Machine-learning estimates, not calculations

surrogate r²SCAN+rVV10 gives Pm-3m TiIr3(111) on Fm-3m HfO2(111) (remark: this method failed a lab check: work of separation) a work per unit area to separate the interface into two free surfaces of 1.53 J/m².

surrogate r²SCAN+rVV10 predicts that V(110) on NiSi(111) (MnP structure) (remark: this method has passed no lab check, and failed one on pairs that react) has a reversible work per unit area to separate the interface into two free surfaces of 4.56 J/m².

surrogate r²SCAN+rVV10 gives a hafnium carbide (100)/scandium trialuminide (110) stack a work per unit area to separate the interface into two free surfaces of 1.94 J/m².

surrogate r²SCAN+rVV10 predicts that a V6C5(0001)/Ti2AlC(0001) stack has a work per unit area to separate the interface into two free surfaces of 6.03 J/m².

surrogate r²SCAN+rVV10 predicts that Cu3Au(111) on LaInO3(100) (orthorhombic perovskite structure) (remark: this method failed a lab check: a work of adhesion's change between two substrates) has a reversible work per unit area to separate the interface into two free surfaces of 1.26 J/m².

surrogate r²SCAN+rVV10 predicts that a rhodium silicide (111)/indium(101) stack has a work per unit area to separate the interface into two free surfaces of 2.53 J/m².

surrogate r²SCAN+rVV10 gives an Y2BiO2(101)/Pt3Ge2(101) stack a work per unit area to separate the interface into two free surfaces of 1.59 J/m².

surrogate r²SCAN+rVV10 predicts that a magnesium(10-10)/4H silicon carbide (0001)A stack (remark: this method failed a lab check: work of separation) has a work per unit area to separate the interface into two free surfaces of 3.06 J/m².

surrogate r²SCAN+rVV10 predicts that a bismuth selenide (0001)/SnF3(111) stack has a work per unit area to separate the interface into two free surfaces of 0.16 J/m².

surrogate r²SCAN+rVV10 gives a trimolybdenum silicide (111)/V3Sb(111) stack a work per unit area to separate the interface into two free surfaces of 5.41 J/m².

surrogate r²SCAN+rVV10 predicts that an YIr2(110)/thallium(0001) stack has a work per unit area to separate the interface into two free surfaces of 2.28 J/m².

surrogate r²SCAN+rVV10 predicts that a LiGa(110)/tantalum(V) nitride (001) stack (remark: this method failed a lab check: work of separation) has a work per unit area to separate the interface into two free surfaces of 1.86 J/m².

surrogate r²SCAN+rVV10 predicts that P21/c SrBiO3(010) on Fm-3m ZrO2(110) has a work per unit area to separate the interface into two free surfaces of 1.87 J/m².

surrogate r²SCAN+rVV10 predicts that a triiron silicide (100)/barium magnesium tungstate (100) stack (remark: this method failed a lab check: work of separation) has a work per unit area to separate the interface into two free surfaces of 3.43 J/m².

surrogate r²SCAN+rVV10 predicts that a Hf5Si3(10-10)/Zr5Te4(100) stack has a work per unit area to separate the interface into two free surfaces of 1.76 J/m².

surrogate r²SCAN+rVV10 gives F-43m NiMnSb(110) on I4/m Ti5Se4(100) a work per unit area to separate the interface into two free surfaces of 1.01 J/m².

surrogate r²SCAN+rVV10 predicts that Fm-3m Th(100) on Pm-3m VTc(110) has a work per unit area to separate the interface into two free surfaces of 3.56 J/m².

surrogate r²SCAN+rVV10 predicts that a Li2AgSb(110)/strontium fluoride (110) stack has a work per unit area to separate the interface into two free surfaces of 0.67 J/m².

surrogate r²SCAN+rVV10 predicts that a Co2FeSi(100)/chromium aluminum carbide (0001) stack has a work per unit area to separate the interface into two free surfaces of 5.25 J/m².

surrogate r²SCAN+rVV10 gives I4/mcm V5Si3(110) on Fm-3m GeTe(110) (remark: this method failed a lab check: work of separation) a work per unit area to separate the interface into two free surfaces of 2.57 J/m².

surrogate r²SCAN+rVV10 predicts that Bi(0001) on YTaO4(−111) (M′-fergusonite structure) (remark: this method failed a lab check: a work of adhesion's change between two substrates) has a reversible work per unit area to separate the interface into two free surfaces of 0.33 J/m².

surrogate r²SCAN+rVV10 predicts that Fm-3m Al(110) on P63/m Ti3Se4(10-10) has a work per unit area to separate the interface into two free surfaces of 1.33 J/m².

surrogate r²SCAN+rVV10 predicts that a sodium peroxide (10-10)/tin monosulfide (100) stack has a work per unit area to separate the interface into two free surfaces of 0.62 J/m².

surrogate r²SCAN+rVV10 predicts that a silver molybdate (110)/Ca3SiO(100) stack has a work per unit area to separate the interface into two free surfaces of 2.25 J/m².